Machine-learning estimates, not calculations

compound; theory; remark; result
cubic LaRu2(110)/cubic LaCd(110) interface; ML-r2SCAN+rVV10; -; separation work 2.91 J/m^2
hexagonal Sr(10-11)/hexagonal BaAgP(0001) interface; ML-r2SCAN+rVV10; this method failed a lab check: work of separation; separation work 0.95 J/m^2
cubic GaAs(111)A/trigonal CaI2(0001) interface; ML-r2SCAN+rVV10; -; separation work 0.22 J/m^2
tetragonal LaOF(101)/trigonal La2O2Se(0001) interface; ML-r2SCAN+rVV10; -; separation work 1.77 J/m^2
Ni(111) in contact with IrSi(011); ML-r2SCAN+rVV10; this method has passed no lab check, and failed one on pairs that react; ideal work of separation (W_sep) 3.75 J/m^2
cubic Cu(100)/cubic NaF(100) interface; ML-r2SCAN+rVV10; this method failed a lab check: work of separation; separation work 0.37 J/m^2
Ni(001) in contact with W2C(101); ML-r2SCAN+rVV10; this method has passed no lab check, and failed one on pairs that react; ideal work of separation (W_sep) 4.52 J/m^2
cubic SrPd2(111)/cubic YPd3(111) interface; ML-r2SCAN+rVV10; -; separation work 2.59 J/m^2
tetragonal AlInP2(112) [zincblende (110)]/monoclinic LaTaO4(100) interface; ML-r2SCAN+rVV10; -; separation work 1.19 J/m^2
cubic Pt(111)/orthorhombic Ag2GeO3(001) interface; ML-r2SCAN+rVV10; this method failed a lab check: work of separation; separation work 2.05 J/m^2
R-3m Ti5Al2C3(0001) on Fm-3m LaMg3(111); ML-r2SCAN+rVV10; -; separation work 2.4 J/m^2
orthorhombic Zn2SnO4(101) [spinel (111)]/tetragonal ZrO2(101) interface; ML-r2SCAN+rVV10; -; separation work 1.01 J/m^2
Pnma Sr3GeO(100) on R-3m RbHoS2(0001); ML-r2SCAN+rVV10; -; separation work 0.94 J/m^2
P63/mmc Pm(0001) on P-6m2 GaSe(0001); ML-r2SCAN+rVV10; this method failed a lab check: work of separation; separation work 1.62 J/m^2
cubic Rh2P(110)/cubic TbTe(100) interface; ML-r2SCAN+rVV10; -; separation work 1.91 J/m^2
tetragonal LaCuOSe(100)/orthorhombic Sr2Ta2O7(010) interface; ML-r2SCAN+rVV10; -; separation work 0.88 J/m^2
tetragonal Ti5Si4(001)/rhombohedral CuGaO2(01-12) interface; ML-r2SCAN+rVV10; this method failed a lab check: work of separation; separation work 1.68 J/m^2
orthorhombic Sr2Nb2O7(010)/cubic MgTe2(110) interface; ML-r2SCAN+rVV10; -; separation work 0.39 J/m^2
cubic Cu(111)/rhombohedral RbHoSe2(10-11) interface; ML-r2SCAN+rVV10; this method failed a lab check: work of separation; separation work 0.79 J/m^2
monoclinic TaS3(10-2)/monoclinic Ta2Se3(10-1) interface; ML-r2SCAN+rVV10; -; separation work 0.4 J/m^2
cubic ScAl3(100)/hexagonal Zr(0001) interface; ML-r2SCAN+rVV10; -; separation work 3.69 J/m^2
W(100) (Im-3m)/cubic ThN(100) interface; ML-r2SCAN+rVV10; -; separation work 3.11 J/m^2
Fm-3m VN(100) on Pm-3m YMg(100); ML-r2SCAN+rVV10; -; separation work 2.21 J/m^2
Cmcm TaB(001) on Pm-3m TbHg(111); ML-r2SCAN+rVV10; -; separation work 3.17 J/m^2
tetragonal YSi2(101)/cubic GdSb(100) interface; ML-r2SCAN+rVV10; -; separation work 1.41 J/m^2
Pt(111) in contact with HfSiO4(100); ML-r2SCAN+rVV10; this method failed a lab check: a work of adhesion's change between two substrates; ideal work of separation (W_sep) 1.03 J/m^2
cubic InTe(110)/cubic HoMg(110) interface; ML-r2SCAN+rVV10; -; separation work 1.86 J/m^2
P63/mmc PdTe(10-11) on I41md NbAs(101); ML-r2SCAN+rVV10; -; separation work 1.94 J/m^2
cubic CoSi(110)/rhombohedral RbHoO2(10-14) interface; ML-r2SCAN+rVV10; this method failed a lab check: work of separation; separation work 0.98 J/m^2
hexagonal TaSi2(10-11)/rhombohedral GaF3(01-12) interface; ML-r2SCAN+rVV10; this method failed a lab check: work of separation; separation work 0.88 J/m^2
orthorhombic BaPd(010)/tetragonal Hf3Ge2(100) interface; ML-r2SCAN+rVV10; -; separation work 1.7 J/m^2
cubic Al(110)/orthorhombic Sb2Se3(100) interface; ML-r2SCAN+rVV10; this method failed a lab check: work of separation; separation work 0.66 J/m^2